Machine-learning estimates, not calculations

formula, functional, remark, work of separation [J/m²]
LaYO3(110) (Pnma)/BaCu2O2(100) (I41/amd) junction, ML-r2SCAN+rVV10, -, 1.32
ZrTe2(0001) (P-3m1)/Ag2BaGeS4(100) (I-42m) junction, ML-r2SCAN+rVV10, this method failed a lab check: work of separation, 0.26
ZrTe(10-10) (P-6m2)/PtS(110) (P42/mmc) junction, ML-r2SCAN+rVV10, this method failed a lab check: work of separation, 0.76
ScGe2(021) (Cmcm)/PtCoO2(01-12) (R-3m) junction, ML-r2SCAN+rVV10, -, 2.09
P63/mmc Ti3Al(10-10) on I-42d CuGaTe2(110), ML-r2SCAN+rVV10, this method failed a lab check: work of separation, 2.42
VN(100) (Fm-3m)/Pt2Si3(0001) (P63/mmc) junction, ML-r2SCAN+rVV10, -, 1.58
BaO(100) (Fm-3m)/PtF4(010) (Fdd2) junction, ML-r2SCAN+rVV10, -, 1.45
YRh2(100) (Fd-3m)/CrB4(101) (Pnnm) junction, ML-r2SCAN+rVV10, -, 3.77
R-3m KBiS2(10-14) on P-1 Nb2Se9(001), ML-r2SCAN+rVV10, -, 0.3
MoC(11-20) (P-6m2)/CsAgO(110) (I4/m) junction, ML-r2SCAN+rVV10, this method failed a lab check: work of separation, 1.11
CuS(0001) (P63/mmc)/P(010) (Cmce) junction, ML-r2SCAN+rVV10, this method failed a lab check: work of separation, 0.89
P63/mcm Y5Ge3(0001) on P63/mmc C(0001), ML-r2SCAN+rVV10, -, 1.04